| Compound | Symmetry | Theory | Young's modulus (Y) [GPa] |
|---|---|---|---|
| SmNi2Ge2 | I4/mmm | ML-DFT (r2SCAN) | 147 |